Properties predicted by machine learning for real and hypothetical materials (not first-principles results):

ML-r2SCAN+U run on iron vanadate [P-1], neutral vanadium monovacancy, in the vanadium-rich limit finished: formation energy = 11.02 eV
ML-r2SCAN meta-GGA run on RhRu [C2/m], neutral Ru monovacancy, in the ruthenium-rich limit finished: formation energy = 2.09 eV
ML-r2SCAN meta-GGA run on ordered Cd0.5Zn0.5Se [Pmc2_1], neutral Zn monovacancy, in the zinc-rich limit finished: formation energy = 3.75 eV
ML-r2SCAN+rVV10 run on V4SiTe4 [Pbam], neutral Te vacancy, Te-rich finished: formation energy = 2.40 eV
ML-r2SCAN meta-GGA run on CsCu2VTe4 [Ama2], neutral Cu vacancy, Cu-rich finished: formation energy = 0.95 eV
ML-r2SCAN meta-GGA run on Ga3Ca7N2 [Cmmm], neutral N monovacancy, in the nitrogen-rich limit finished: formation energy = 2.51 eV
ML-r2SCAN meta-GGA run on Cd6Nd2S9 [P-31m], neutral Nd monovacancy, in the neodymium-rich limit finished: formation energy = 8.56 eV
ML-r2SCAN meta-GGA run on Pt7Ge2Sb [I4/mmm], neutral Sb vacancy, Sb-rich finished: formation energy = 1.86 eV
ML-r2SCAN meta-GGA run on STi4N3 [P6_3/mmc], neutral S monovacancy, in the sulfur-rich limit finished: formation energy = 2.91 eV
ML-r2SCAN+rVV10 run on Ti6AlSb2 [P-62m], neutral Sb vacancy, Sb-rich finished: formation energy = 4.38 eV
ML-r2SCAN+U run on Fe2As2O7 [P2_1/c], neutral O monovacancy, in the oxygen-rich limit finished: formation energy = 1.87 eV
ML-r2SCAN+U run on V2Mn2BaO8 [R-3], neutral O monovacancy, in the oxygen-rich limit finished: formation energy = 4.86 eV
ML-r2SCAN meta-GGA run on aluminum antimonate [P2_12_12], neutral O monovacancy, in the oxygen-rich limit finished: formation energy = 3.86 eV
ML-r2SCAN meta-GGA run on copper antimony diselenide [Pnma], neutral Se monovacancy, in the selenium-rich limit finished: formation energy = 1.90 eV
ML-r2SCAN meta-GGA run on RaNi2Sb2 [I4/mmm], neutral Ni vacancy, Ni-rich finished: formation energy = 0.23 eV
ML-r2SCAN meta-GGA run on Ca2MnAl3 [P4332], neutral Ca vacancy, Ca-rich finished: formation energy = 2.04 eV
ML-r2SCAN+rVV10 run on CaKPS4 [P2_1/m], neutral Ca monovacancy, in the calcium-rich limit finished: formation energy = 7.35 eV
ML-r2SCAN meta-GGA run on W19KN30 [P-62m], neutral N monovacancy, in the nitrogen-rich limit finished: formation energy = 0.70 eV
ML-r2SCAN meta-GGA run on CuCo3Fe6Zn2C3 [I4/mmm], neutral Zn monovacancy, in the zinc-rich limit finished: formation energy = 1.45 eV
ML-r2SCAN meta-GGA run on Si2Ag4Se3S3 [P21/c], neutral Se vacancy, Se-rich finished: formation energy = 1.76 eV
ML-r2SCAN meta-GGA run on YC3N5 [P2_1/c], neutral N monovacancy, in the nitrogen-rich limit finished: formation energy = 1.92 eV
ML-r2SCAN meta-GGA run on Y4HfSiO4(AsO4)4 [C2], neutral O vacancy, O-rich finished: formation energy = 2.14 eV
ML-r2SCAN meta-GGA run on GeCuFeSe3 [P2_12_12_1], neutral Se monovacancy, in the selenium-rich limit finished: formation energy = 2.24 eV
ML-r2SCAN meta-GGA run on GaPd8Ge2 [C2/m], neutral Ga monovacancy, in the gallium-rich limit finished: formation energy = 2.50 eV